Estimated by a model fitted to DFT

Within ML-r²SCAN+rVV10, a tetragonal AgIn<sub>5</sub>Se<sub>8</sub>(001)/orthorhombic BaZnF<sub>4</sub>(110) junction is found to have a W<sub>sep</sub> of 0.31 J/m².

a L12 Ni<sub>3</sub>Si(111)/hexagonal SrCuAs(0001) junction was studied in ML-r²SCAN+rVV10 (remark: this method failed a lab check: work of separation), where its W<sub>sep</sub> equals 1.25 J/m².